Surrogate-model predictions

the aluminum(001)/rutile-type iridium oxide (110) interface was studied in ML-r2SCAN+rVV10 (remark: this method has passed no lab check, and failed one on pairs that react), where its work of separation equals 3.86 J/m². Within ML-r2SCAN+rVV10, Pm-3m PaIr3(111) on Fm-3m Co2MnGe(110) is found to have a work of separation of 4.24 J/m². cubic iridium(111) grown on monoclinic Pt3Si(11-1) was studied in ML-r2SCAN+rVV10, where its work of separation equals 4.38 J/m². Within ML-r2SCAN+rVV10, Im-3m Li(110) on P63/mmc Ru(10-11) is found to have a work of separation of 2.72 J/m². Within ML-r2SCAN+rVV10, P21/c Pt5Se4(001) on P63/mmc Ti2GaN(10-10) is found to have a work of separation of 1.62 J/m². cubic MgAu(110) grown on fluorite-type dysprosium dihydride (111) was studied in ML-r2SCAN+rVV10, where its work of separation equals 1.45 J/m². Within ML-r2SCAN+rVV10, tetragonal yttrium disilicide (001) grown on hcp osmium(0001) is found to have a work of separation of 4.13 J/m². Within ML-r2SCAN+rVV10, rhombohedral Ca2Pt3O8(0001) grown on rhombohedral strontium cyanamide (01-12) is found to have a work of separation of 0.95 J/m².